Estimates, from a fitted model

Table. ML-estimated Debye temperature [K].
TeC 205
Mo$_{0.82}$Re$_{0.18}$ 422
CuSe$_{0.04}$Te$_{0.96}$ 181
Hg$_{3}$In$_{1.99}$Te$_{0.01}$ 89.3
TiSnPt2 189
Fe$_{0.84}$Ni$_{0.16}$ 426
strontium trisulfide 286
Ca2AuGe3 279
Te7Sb6Lu4 193
Al$_{1.01}$Fe$_{0.0495}$Co$_{0.4455}$Ni$_{0.495}$ 538
Ni$_{2}$VBi 194
Os$_{0.94}$I$_{0.06}$O$_{2}$ 423
LuFeAg$_{4}$ 214
ZrTaNbV 228
AsOs$_{2}$ 330
Na$_{5}$Ba$_{2}$O$_{6}$ 359
Ti$_{3}$Al$_{0.1}$Ga$_{0.9}$ 436
Sb14Rh3 235
PtBF 253
NbPPt 318
CaOAs 334
Nb$_{2}$Pt$_{3}$S$_{8}$ 218
SrDyAgSe$_{3}$ 218
FeO2Al7 524